Compound & Method & Remark & Valence offset (film less substrate) [eV] \\
\hline
I4/mmm Sr2TiO4(001) on I4mm BaSrTi2O6(110) [perovskite (100)] & ML-r2SCAN+rVV10 with HSE06 band edges & - & -0.32 \\
film of AgYTe$_2$ (001) (P$\bar{4}$2$_1$m) on Si (100) (Fd$\bar{3}$m), coincidence cell 3 & ML-r2SCAN+rVV10 with HSE06 band edges & - & -0.21 \\
film of SrTiO$_3$ (100) (Pm$\bar{3}$m) on SrN$_2$O$_6$ (100) (Pa$\bar{3}$) & ML-r2SCAN+rVV10 with HSE06 band edges & - & 1.81 \\
film of AlF$_3$ (01$\bar{1}$2) (R$\bar{3}$c) on Sc$_2$Si$_2$O$_7$ (010) (C2/m) & ML-r2SCAN+rVV10 with HSE06 band edges & - & -4.67 \\
film of Sr$_2$In$_2$O$_5$ (100) (Ima2) on CsPbF$_3$ (100) (Pm$\bar{3}$m) & ML-r2SCAN+rVV10 with HSE06 band edges & - & -0.19 \\
film of ZnAl$_2$O$_4$ (100) (Fd$\bar{3}$m) on SrSe (100) (Fm$\bar{3}$m) & ML-r2SCAN+rVV10 with HSE06 band edges & - & -2.52 \\
film of Th$_3$N$_4$ (0001) (R$\bar{3}$m) on Sr$_2$MgP$_2$ (110) (I4/mmm) & ML-r2SCAN+rVV10 with HSE06 band edges & - & -0.36 \\
film of Ge$_4$As$_2$Te$_7$ (0001) (R$\bar{3}$m) on ZnTe (110) (F$\bar{4}$3m) & ML-r2SCAN+rVV10 with HSE06 band edges & - & 0.75 \\
film of CaS (100) (Fm$\bar{3}$m) on MoTe$_2$ (0001) (P6$_3$/mmc) & ML-r2SCAN+rVV10 with HSE06 band edges & - & -0.39 \\
film of SrZnO$_2$ (001) (Pnma) on CuBS$_2$ (103) (I$\bar{4}$2d) & ML-r2SCAN+rVV10 with HSE06 band edges & - & -1.71 \\
film of CaMg$_2$N$_2$ (0001) (P$\bar{3}$m1) on Ca$_2$Si (100) (Pnma) & ML-r2SCAN+rVV10 with HSE06 band edges & - & -1.41 \\
I-42d CuAlTe2(001) on P4/nmm NdSF(001) & ML-r2SCAN+rVV10 with HSE06 band edges & 4f levels left out & 1.04 \\